crystal & functional & remark & conduction band offset of CaSn$_{0.75}$Ge$_{0.25}$O$_3$ with respect to BaTi$_{0.75}$Ge$_{0.25}$O$_3$ [eV] \\
\hline
interface of BaGe$_{0.25}$Ti$_{0.75}$O$_3$ with CaGe$_{0.25}$Sn$_{0.75}$O$_3$ grown on PbTiO$_3$(001) & an ML model of a dielectric-dependent hybrid + spin-orbit coupling & this method failed a lab check & 0.57 \\